A machine-learned model estimated all of the following values to approximate the stated functional; they are not calculations or measurements. Some random noise has been added.

Based on ML-r2SCAN, the segregation energy per dopant atom for one Sb atom in place of a host Si atom at the interface of VGe2 on SiGe(001) (remark: an idealized interface) is estimated at about -1.3 eV.
The value we adopt for the ML-r2SCAN segregation energy (dopant energy at the best interface site minus that inside the semiconductor) of an interface between Be and Si(110) containing N on the Si sublattice (remark: an idealized interface) is -2.59 eV.
Estimated energy of segregation (dopant at the optimal interface site minus dopant in the semiconductor) for N at an interstitial site at the interface that Si(110) forms with NiAl (CsCl type) (remark: an idealized interface) (ML-r2SCAN): -2.2 eV.
For the segregation energy per atom (most stable interface position minus a position inside the semiconductor) for an interstitial Hf atom sitting between the W film and the Si(001) surface (remark: an idealized interface), the ML-r2SCAN value is -2.2 eV.
For a system consisting of the Ag_i defect at the Ge(111) face beneath a layer of Cr3Ge (remark: an idealized interface), the ML-r2SCAN segregation energy (dopant energy at the best interface site minus that inside the semiconductor) is -2.04 eV.
Our ML-r2SCAN estimate of the bulk-to-interface segregation energy for the Ga_Si substitutional defect at the junction of Ti3Cu4 and Si(001) (remark: an idealized interface) is -0.95 eV.
The ML-r2SCAN result for the best-site segregation energy of Zr at an interstitial site in the interfacial region of RhGe/Si(001) (remark: an idealized interface) is -2.68 eV.
Here the segregation energy for Co at an interstitial site at the interface that Si(111) forms with PdGe (remark: an idealized interface) is given by ML-r2SCAN as -2.19 eV.
The entry for one Ga atom in place of a host Si atom at the Si(110) face beneath a layer of Sb (remark: an idealized interface) records the ML-r2SCAN solute segregation energy (energy with the dopant at its preferred interface site less that with it in the semiconductor) as -0.2 eV.
We consider Nb at an interstitial site at the interface between Ga and SiGe(001) (remark: an idealized interface), for which the ML-r2SCAN segregation energy per dopant atom is about -1.86 eV.
With ML-r2SCAN, the segregation energy per atom (most stable interface position minus a position inside the semiconductor) for the Li_i defect in the interfacial region of Sn (white tin)/Si(001) (remark: an idealized interface) is -0.84 eV.
